Estimated by a model fitted to DFT

crystal	method	remark	result
Fe3Si(111)/KAuO2(001) junction	ML-predicted r²SCAN+rVV10	this method failed a lab check: work of separation	work per unit area to separate the interface into two free surfaces 0.34 J/m²
ScS(100)/HoS(100) junction	ML-predicted r²SCAN+rVV10	-	work per unit area to separate the interface into two free surfaces 1.72 J/m²
Pnnm CuSe2(010) on Pnma Nb2C(100)	ML-predicted r²SCAN+rVV10	-	work per unit area to separate the interface into two free surfaces 3.72 J/m²
Fe2B(101)/SrTl(100) junction	ML-predicted r²SCAN+rVV10	-	work per unit area to separate the interface into two free surfaces 2.27 J/m²
Fe(110) on an Y-terminated YB2(11−21) substrate	ML-predicted r²SCAN+rVV10	this method has passed no lab check, and failed one on pairs that react	reversible work per unit area to separate the interface into two free surfaces 2.86 J/m²
Pm-3m LiTl(100) on Fm-3m RbBr(100)	ML-predicted r²SCAN+rVV10	this method failed a lab check: work of separation	work per unit area to separate the interface into two free surfaces 0.31 J/m²
P213 PdGa(100) on Fm-3m K2PtCl6(100)	ML-predicted r²SCAN+rVV10	this method failed a lab check: work of separation	work per unit area to separate the interface into two free surfaces 0.47 J/m²
Pt2Si3(0001)/ZrGe2(001) junction	ML-predicted r²SCAN+rVV10	-	work per unit area to separate the interface into two free surfaces 2.4 J/m²
cubic CuI(110)/RbPrSe2(0001) junction	ML-predicted r²SCAN+rVV10	-	work per unit area to separate the interface into two free surfaces 0.3 J/m²
Pd(110)/RuSi(100) junction	ML-predicted r²SCAN+rVV10	this method failed a lab check: work of separation	work per unit area to separate the interface into two free surfaces 3.71 J/m²
YB6(110)/Ag(100) junction	ML-predicted r²SCAN+rVV10	-	work per unit area to separate the interface into two free surfaces 1.96 J/m²
Ta3Al2C(110)/Tl2PtCl6(110) junction	ML-predicted r²SCAN+rVV10	this method failed a lab check: work of separation	work per unit area to separate the interface into two free surfaces 1.74 J/m²
C2/m Nb2Se(100) on I4/mmm WSi2(101)	ML-predicted r²SCAN+rVV10	-	work per unit area to separate the interface into two free surfaces 2.21 J/m²
CuInS2(101)/AlWO4(20-1) junction	ML-predicted r²SCAN+rVV10	-	work per unit area to separate the interface into two free surfaces 0.89 J/m²
InNbO4(110)/TeO2(110) junction	ML-predicted r²SCAN+rVV10	-	work per unit area to separate the interface into two free surfaces 0.98 J/m²
Fm-3m NbC(100) on I4/mmm Y2BiO2(001)	ML-predicted r²SCAN+rVV10	-	work per unit area to separate the interface into two free surfaces 2.07 J/m²
KZnF3(100)/Li3N(11-20) junction	ML-predicted r²SCAN+rVV10	-	work per unit area to separate the interface into two free surfaces 1.87 J/m²
Pm-3m NbIr3(100) on P21/m ZrS3(001)	ML-predicted r²SCAN+rVV10	this method failed a lab check: work of separation	work per unit area to separate the interface into two free surfaces 2.39 J/m²
Al(001) on Si3N4(0001) (β-silicon nitride structure)	ML-predicted r²SCAN+rVV10	this method failed its lab check	reversible work per unit area to separate the interface into two free surfaces 1.62 J/m²
CrB(111)/RuO2(110) junction	ML-predicted r²SCAN+rVV10	-	work per unit area to separate the interface into two free surfaces 2.8 J/m²
Pm-3m SrMg(111) on P-6m2 TaN(10-10)	ML-predicted r²SCAN+rVV10	-	work per unit area to separate the interface into two free surfaces 1.84 J/m²
Pd2B(110)/CuInO2(11-20) junction	ML-predicted r²SCAN+rVV10	this method failed a lab check: work of separation	work per unit area to separate the interface into two free surfaces 1.62 J/m²
Au(111)/SmSF(001) junction	ML-predicted r²SCAN+rVV10	this method failed a lab check: work of separation	work per unit area to separate the interface into two free surfaces 0.81 J/m²
Co2AlSi2(0001)/CrI3(0001) junction	ML-predicted r²SCAN+rVV10	this method failed a lab check: work of separation	work per unit area to separate the interface into two free surfaces 0.45 J/m²
R-3m PdCoO2(0001) on P2/c ZnWO4(010)	ML-predicted r²SCAN+rVV10	this method failed a lab check: work of separation	work per unit area to separate the interface into two free surfaces 1.74 J/m²
MgO(100)/ZnTe(100) junction	ML-predicted r²SCAN+rVV10	-	work per unit area to separate the interface into two free surfaces 0.59 J/m²
Fm-3m Ni(110) on F-43m InP(110)	ML-predicted r²SCAN+rVV10	this method failed a lab check: work of separation	work per unit area to separate the interface into two free surfaces 3.12 J/m²
Pd(111)/K3Sb(10-11) junction	ML-predicted r²SCAN+rVV10	this method failed a lab check: work of separation	work per unit area to separate the interface into two free surfaces 1.52 J/m²
InPS4(100)/monoclinic Ga2O3(100) junction	ML-predicted r²SCAN+rVV10	-	work per unit area to separate the interface into two free surfaces 0.25 J/m²
P4132 Nb3Al2C(100) on Fm-3m Pd(111)	ML-predicted r²SCAN+rVV10	-	work per unit area to separate the interface into two free surfaces 4.48 J/m²
Pt(111)/IrF3(0001) junction	ML-predicted r²SCAN+rVV10	this method failed a lab check: work of separation	work per unit area to separate the interface into two free surfaces 1.92 J/m²
hexagonal NbN(10-11)/hexagonal Co(0001) junction	ML-predicted r²SCAN+rVV10	-	work per unit area to separate the interface into two free surfaces 4.14 J/m²